Parameter used for Ta₀.₂₃Nb₀.₇₇C — ML-estimated Young's modulus: 528 GPa
Meanwhile, the ML-estimated band gap of Ag₂RbS₆Sb₃ is 1.89 eV.
Actually the ML-estimated energy gap of beryllium ferrite is 2.14 electron volts.
Nominal ML-estimated highest phonon frequency of Cs2W2SeO9: 1000 cm⁻¹
At room temperature, C3O4 (P63/m) has an ML-estimated C_44 of 8.9 GPa.
Note that the room-temperature ML-estimated formation enthalpy of Br₃FeO₉ is -0.24 eV per atom.
Cd₄O₉Sb₂ (space group P3̄c1)'s room-temperature ML-estimated E_g is 2.6 eV.
Re: ML-estimated band-gap energy of BrCN₃Nd₂
It's 2.0 eV.